Estimates only: a machine-learned model predicted what each named method would give, and no value below is a calculation or measurement. Some random noise has been added.

Modelling a defect pair in zinc-blende ZnS with the Re-on-Zn substitution next to Sn at a site normally held by Zn with ML-estimated HSE06, one finds that the defect binding energy (pair and separate parts all uncharged, positive means bound) is 1.46 eV.
The neutral complex binding energy obtained with ML-estimated HSE06 for the nearest-neighbour configuration of an interstitial W atom and the Bi-on-O substitution in polar orthorhombic HfO2 is 3.08 eV.
This section concerns the Si vacancy next to substitutional As on the Si site in SiGe, whose pair binding energy (neutral charge states, negative if unbound) in ML-estimated HSE06 is 1.35 eV.
In ML-estimated HSE06, the binding energy (energy released when two neutral defects form a neutral pair) associated with the nearest-neighbour configuration of a single Pt interstitial and substitutional C on the W site in bulk 2H-WSe2 is about 4.2 eV.
[ML-estimated r2SCAN] The dopant segregation energy (positive if the dopant prefers the semiconductor interior to every interface site) for substitutional Te on the Si site at the Gd3Si5/SiGe(110) interface (remark: an idealized interface) is -3.1 eV.
With the ML-estimated HSE06 functional, the binding energy of the added interstitial for a single Pt interstitial added to the Al4V cluster in germanium (remark: all defects neutral) works out to 3.8 eV.
Going by ML-estimated HSE06, the defect-pair binding energy for silicon with a substitutional Ni atom sitting right next to an interstitial N atom (remark: all defects neutral) should be 1.2 eV.
Next is germanium containing a single Cu interstitial attached to the CV complex, where ML-estimated HSE06 puts the neutral-interstitial binding energy at about 3.99 eV.
The ML-estimated r2SCAN data give the energy of segregation (dopant at the optimal interface site minus dopant in the semiconductor) for C on a host lattice site at the buried interface of TiNi-covered SiGe(110) (remark: an idealized interface) as -0.4 eV.
Going by ML-estimated HSE06, the binding energy (cost of moving the two defects far apart, all species neutral) for substitutional Ga on the Hf site and the Zr interstitial in adjacent positions in the Hf0.5Zr0.5O2 in hafnia's polar orthorhombic form, with Hf and Zr in alternate (001) planes lattice should be 6.7 eV.
According to ML-estimated r2SCAN, the dopant segregation energy (positive if the dopant prefers the semiconductor interior to every interface site) for a substitutional B atom at the buried interface of HfGe2-covered Si(001) (remark: an idealized interface) equals -0.3 eV.
Entry for the Zr2Si/SiGe(001) interface with the Cu interstitial (remark: an idealized interface): ML-estimated r2SCAN dopant segregation energy (best interface site relative to the semiconductor interior, negative if the interface is preferred) = -1.4 eV.
For a pair of adjacent defects in monolayer MoSe2 comprising one W atom adsorbed on the sheet and one B atom in place of a host Mo atom (remark: all defects neutral), the defect-defect binding energy at the ML-estimated HSE06 level of theory is 4.4 eV.
